A fitted model's guesses for possibly hypothetical materials (not first-principles results).

(001)-oriented CuHg(SeO3)2 surface [P2_1/c]; ML-RPBE; adsorption energy of S by RPBE: 1.19 eV
(0001)-oriented palladium monotelluride surface [R-3m]; ML-r2SCAN; adsorption energy of CH3 by r2SCAN: 1.07 eV
(011)-oriented Na2PtCuSn2 surface [P2_1/c]; ML-RPBE; adsorption energy of OH by RPBE: -0.44 eV
Y3PO6 [R-3], (0001) surface; an ML model of the study of adsorption in HSE06+D4 (starting from r²SCAN's structures); adsorption energy of H by HSE06+D4: 0.02 eV
(01-15)-oriented KGeB3 surface [R-3m]; an ML model of the study of adsorption in HSE06 (starting from r²SCAN's structures); adsorption energy of H by HSE06: -0.84 eV
PdSb [P63/mmc], (10-10) surface; ML-RPBE; adsorption energy of O by RPBE: 1.54 eV
(10-17)-oriented Sr18Mg3Ag3Pd6Pt4 surface [R-3m]; ML-RPBE; adsorption energy of H by RPBE: -0.47 eV
(001)-oriented Mg5Zr3Co surface [C2/m]; ML-RPBE; adsorption energy of H by RPBE: -0.19 eV
(0001)-oriented gallium oxide surface [P-3m1]; an ML model of the study of adsorption in HSE06 (starting from r²SCAN's structures); adsorption energy of F by HSE06: 2.46 eV
MgZnSe2 [R3m], (11-20) surface; ML-RPBE; adsorption energy of H by RPBE: 1.72 eV
(10-10)-oriented Al3Pt2In3 surface [P-62m]; an ML model of the study of adsorption in HSE06+D4 (starting from r²SCAN's structures); adsorption energy of O by HSE06+D4: -1.47 eV
(20-1)-oriented MnPd3Mo8 surface [C2/m]; an ML model of the study of adsorption in HSE06 (starting from r²SCAN+rVV10's structures); adsorption energy of S by HSE06: -2.75 eV
(001)-oriented Zr2Cd surface [I4/mmm]; ML-RPBE; adsorption energy of O by RPBE: -2.60 eV
(010)-oriented Pd4Ta6Mo6InSiC9 surface [Cm]; ML-r2SCAN; adsorption energy of OH by r2SCAN: -1.31 eV
La2NiGe [Pmc21], (102) surface; ML-r2SCAN; adsorption energy of H by r2SCAN: -1.01 eV
SnGe2Si [I-42d], (102) surface; ML-RPBE; adsorption energy of N by RPBE: 0.34 eV